## Mg4CdHg3F16 in P-4m2, #115
ML-r2SCAN results
modulus of rigidity (G): 32.0 GPa

## amorphous Si47Al29B24 oxynitride with 40% N
ML-r²SCAN+rVV10 results
remark: a learned potential made the glass
energy of formation ΔEf: -2.11 eV atom⁻¹

## HfCo in I41/amd, #141, (105) face
ML-r2SCAN results
electron work function: 3.88 eV

## Ag2Al2Se3S in C2, #5, cobalt substitutional on aluminum
ML-HSE06 results
remark: further charges may be stable
transition level ε(0/−) measured from the VBM: 0.46 eV

## NaTl3Ru4Te2O12 in C2/m, #12
ML-r2SCAN results
remark: without LO-TO splitting
ω_max(Γ): 694 1/cm

## PtSc in P63/mmc, #194, (21-30) face
ML-r2SCAN results
E_surf: 1.43 J/m^2

## scandium chromate in Pbcn, #60
ML-r²SCAN+U results
hole effective mass: 8.7 m_0

## amorphous Ge8As22Se70
ML-r²SCAN+D3 results
remark: a learned potential made the glass
per-atom formation energy: -0.04 eV atom⁻¹